Within ML-r2SCAN meta-GGA, Si$_{0.68}$Al$_{0.19}$Ta$_{0.13}$O$_{1.026}$N$_{0.629}$ glass (remark: a learned potential made the glass) is found to have an estimated electronic gap counting tail states of 2.61 eV.
Within ML-HSE06 hybrid DFT, 79.3SiO$_{2}$–14.9Ta$_{2}$O$_{5}$–5.7MgO glass (mol%) (remark: a learned potential made the glass) is found to have an estimated electronic gap counting tail states of 5.04 eV.
Within ML-HSE06 hybrid DFT, Si$_{0.83}$La$_{0.17}$O$_{1.393}$N$_{0.348}$ glass (remark: a learned potential made the glass) is found to have an estimated electronic gap counting tail states of 4.69 eV.
83.7SiO$_{2}$–10.5La$_{2}$O$_{3}$–5.8Ta$_{2}$O$_{5}$ glass (mol%) was studied in ML-HSE06 hybrid DFT (remark: a learned potential made the glass), where its estimated electronic gap counting tail states equals 5.56 eV.
a-Si28.9Sc3.8Sr3.5Al2.3O43.7N17.8 was studied in ML-r2SCAN meta-GGA (remark: a learned potential made the glass), where its estimated electronic gap counting tail states equals 3.35 eV.
Within ML-HSE06 hybrid DFT, Ge$_{22}$As$_{38}$Te$_{33}$Se$_{7}$ glass (remark: a learned potential made the glass) is found to have an estimated band gap excluding tail states of 1.46 eV.
Te$_{0.9}$Ti$_{0.1}$O$_{1.286}$N$_{0.476}$ glass was studied in ML-HSE06 hybrid DFT (remark: a learned potential made the glass), where its estimated electronic gap counting tail states equals 2.65 eV.
Within ML-HSE06 hybrid DFT, Al$_{0.64}$Si$_{0.36}$O$_{0.948}$N$_{0.488}$ glass (remark: a learned potential made the glass) is found to have an estimated electronic gap counting tail states of 4.24 eV.
Within ML-HSE06 hybrid DFT, 71.8SrO–28.2Ga$_{2}$O$_{3}$ glass (mol%) (remark: a learned potential made the glass) is found to have an estimated electronic gap counting tail states of 4.24 eV.
Si$_{0.65}$Mg$_{0.35}$O$_{1.042}$N$_{0.405}$ glass was studied in ML-HSE06 hybrid DFT (remark: a learned potential made the glass), where its estimated electronic gap counting tail states equals 4.38 eV.
Ga$_{17}$Se$_{31}$Te$_{52}$ glass was studied in ML-r2SCAN+D3 (remark: a learned potential made the glass), where its estimated band gap excluding tail states equals 0.98 eV.
Within ML-r2SCAN+D3, As$_{14}$Sb$_{18}$Si$_{12}$Te$_{48}$S$_{8}$ glass (remark: a learned potential made the glass) is found to have an estimated band gap excluding tail states of 1.22 eV.
Within ML-HSE06 hybrid DFT, Sb$_{26}$Ge$_{23}$As$_{9}$Te$_{37}$Se$_{5}$ glass (remark: a learned potential made the glass) is found to have an estimated band gap excluding tail states of 1.25 eV.
Within ML-r2SCAN meta-GGA, 76.5SiO$_{2}$–23.5Sc$_{2}$O$_{3}$ glass (mol%) (remark: a learned potential made the glass) is found to have an estimated electronic gap counting tail states of 4.30 eV.
Si$_{0.82}$Ti$_{0.18}$O$_{1.687}$N$_{0.209}$ glass was studied in ML-HSE06 hybrid DFT (remark: a learned potential made the glass), where its estimated electronic gap counting tail states equals 3.64 eV.
Within ML-r2SCAN meta-GGA, 43.1La$_{2}$O$_{3}$–54SiO$_{2}$–2.9Al$_{2}$O$_{3}$ glass (mol%) (remark: a learned potential made the glass) is found to have an estimated electronic gap counting tail states of 4.42 eV.
Ga$_{9}$As$_{5}$Te$_{73}$Se$_{13}$ glass was studied in ML-r2SCAN+D3 (remark: a learned potential made the glass), where its estimated band gap excluding tail states equals 0.93 eV.
Within ML-HSE06 hybrid DFT, amorphous Si81Y19 oxynitride with 37% N (remark: a learned potential made the glass) is found to have an estimated electronic gap counting tail states of 4.52 eV.
61SiO$_{2}$–28MgO–11TiO$_{2}$ glass (mol%) was studied in ML-HSE06 hybrid DFT (remark: a learned potential made the glass), where its estimated electronic gap counting tail states equals 4.51 eV.
Ge$_{42}$As$_{31}$Se$_{27}$ glass was studied in ML-r2SCAN+D3 (remark: a learned potential made the glass), where its estimated band gap excluding tail states equals 1.27 eV.
Si$_{0.8}$Ta$_{0.14}$Y$_{0.06}$O$_{1.36}$N$_{0.453}$ glass was studied in ML-HSE06 hybrid DFT (remark: a learned potential made the glass), where its estimated electronic gap counting tail states equals 3.70 eV.
Within ML-HSE06 hybrid DFT, amorphous Si73Ti27 oxynitride with 23% N (remark: a learned potential made the glass) is found to have an estimated electronic gap counting tail states of 3.19 eV.
Within ML-HSE06 hybrid DFT, 63.5SiO$_{2}$–19.8Al$_{2}$O$_{3}$–16.8MgO glass (mol%) (remark: a learned potential made the glass) is found to have an estimated electronic gap counting tail states of 5.59 eV.
Within ML-r2SCAN+D3, Al$_{33}$Se$_{47}$S$_{20}$ glass (remark: a learned potential made the glass) is found to have an estimated band gap excluding tail states of 2.36 eV.